Estimated by a model fitted to DFT

diamond-cubic Ge, Nb_Ge-O_i complex / ML-HSE06 / energy lowering upon pairing, Nb_Ge(+1) + O_i(0) → Nb_Ge–O_i(+1) 0.52 eV
bulk 2H-WSe2, complex of a sulfur atom occupying a selenium site and a carbon atom at an interstitial site / estimated HSE06 (remark: shallow levels aren't counted) / ε(+1/0) − E_V 0.89 eV
monoclinic HfO2 (P21/c), complex of Fe substituting for Hf and substitutional Ta on the Hf sublattice / ML-estimated HSE06 / binding energy for E_F pinned at mid-gap 0.29 eV
wurtzite AlN (P63mc), O_N-Ta_Al complex / ML-HSE06 (remark: shallow levels aren't counted) / depth of the +2/+1 level below the CBM 2.33 eV
α-quartz SiO2, Fe on Si's site next to Ge on Si's site / ML-HSE06 / binding energy with the Fermi level at mid-gap 0.01 eV
TaN (P-6m2), vacancy-assisted B on N sites (with V_N), WC-type / ML-estimated r2SCAN / hopping barrier for long-range diffusion 4.39 eV
Al2O3, N(i) in charge state +1, corundum / surrogate HSE06 / migration barrier 2.82 eV
4H-SiC (P63mc), Be on C's site next to interstitial Ni / estimated HSE06 (remark: shallow levels aren't counted) / -1/-2 level relative to the VBM 2.45 eV
rutile GeO2, Si occupying one Ge site next to Se on the O sublattice / ML-HSE06 / complex binding energy with E_F at the valence band's top 0.33 eV
rhombohedral LiTaO3, mobile interstitial W carrying total charge +2 / ML-predicted HSE06 / migration barrier 2.03 eV
zinc-blende GaSb, Lu atom at an interstitial site in charge state +3 / ML-predicted HSE06 / kinetic barrier to long-range diffusion 1.62 eV
wurtzite ZnO, nearest-neighbor pair of Te on the O site and substitutional Mg on the Zn sublattice / ML-predicted HSE06 / binding energy (positive if they attract) (Mg_Zn(0) + Te_O(+2) → Mg_Zn–Te_O(+2)) 0.08 eV
CdTe (F-43m), +1 state of Br on interstitial sites, zinc-blende / ML-predicted r2SCAN / activation energy for migration 0.56 eV
Hf0.5Zr0.5O2 in hafnia's polar orthorhombic form, with Hf and Zr in alternate (001) planes, nearest-neighbor pair of a sodium atom at an interstitial site and a titanium atom occupying a hafnium site / ML-estimated HSE06 (remark: shallow levels aren't counted) / ε(+2/+1) above the valence band maximum 0.48 eV
molybdenite (MoS2) (P63/mmc), Si at a site normally held by Mo immediately neighbouring Zn at a site normally held by Mo / ML-estimated HSE06 / binding energy of the -1 complex 0.68 eV
zinc-blende ZnS, complex of Co at an interstitial site and the Al_Zn substitutional defect at nearest-neighbour separation / estimated HSE06 / pair binding energy at total charge 0 0.69 eV
β-Ga2O3, complex of Mo substituting for Ga and substitutional S on the O sublattice / ML-HSE06 / binding energy of the neutral pair 0.06 eV
fluorite CaF2, Nb occupying one Ca site next to a single Y atom replacing Ca / ML-estimated HSE06 / binding energy (positive if they attract) (Nb_Ca(+1) + Y_Ca(+1) → Nb_Ca–Y_Ca(+2)) -0.19 eV
anatase TiO2, complex of a copper interstitial and a fluorine interstitial / estimated HSE06 / binding energy (positive if they attract) (between neutral defects) 2.81 eV
LaAlO3 (R-3c), I migration by the interstitial mechanism, rhombohedral, charge +1 / estimated r2SCAN / migration energy 1.37 eV
diamond cubic Si, complex of Pd at a Si site and a S_Si substitution / ML-predicted HSE06 / binding energy of the complex formed via Pd_Si(0) + S_Si(+2) → Pd_Si–S_Si(+2) 1.24 eV
alpha-SnO, Fe_i interstitial beside substitutional Y on the Sn sublattice / ML-estimated HSE06 / energy released by the reaction Y_Sn(+1) + Fe_i(+2) → Y_Sn–Fe_i(+3) -0.33 eV
bixbyite In2O3, Ni occupying one In site and an interstitial H atom side by side / ML-predicted HSE06 / defect-pair binding energy for Ni_In(-1) + H_i(+1) → Ni_In–H_i(0) 0.97 eV
bixbyite Y2O3, complex of Hf on the Y site and a Sc atom occupying an Y site / ML-estimated HSE06 (remark: shallow levels aren't counted) / transition level above valence band (+2/+1) 0.34 eV
zinc-blende AlAs, N replacing an As atom next to a N interstitial / ML-predicted HSE06 / energy released by the reaction N_As(0) + N_i(0) → N_As–N_i(0) 0.8 eV
zircon (ZrSiO4), La on the Zr site beside substitutional Cl on the O sublattice / surrogate HSE06 / reaction energy gain for Cl_O(+1) + La_Zr(+1) → Cl_O–La_Zr(+2) 0.42 eV
2H-WS2, substitutional tantalum on the tungsten sublattice beside a Nb_W substitution / surrogate HSE06 / binding energy (Fermi level at the conduction band's bottom) -0.67 eV
zinc-blende BN, substitutional indium on the boron sublattice paired with silicon at a boron site / ML-HSE06 / association energy for In_B(0) + Si_B(-1) → In_B–Si_B(-1) 0.77 eV
monoclinic ZrO2, W_Zr-Li_i complex / estimated HSE06 (remark: shallow levels aren't counted) / thermodynamic charge transition level (+1/0) from the valence band 4.5 eV
zinc-blende SiGe (F-43m), nearest-neighbor pair of O substituting for Ge and Ga in place of one Si atom, an ordered alloy / estimated HSE06 (remark: shallow levels aren't counted) / energy of the 0/-1 transition above the valence band top 0.8 eV
wurtzite GaN, first-neighbour pair formed by As at a site normally held by N and the Sr_Ga substitutional defect / estimated HSE06 / complex binding energy for total charge +4 1.42 eV
bixbyite Sc2O3, Ni atom occupying a Sc site next to a Re atom occupying a Sc site / surrogate HSE06 (remark: shallow levels aren't counted) / position of the -2/-3 level above the VBM 5.23 eV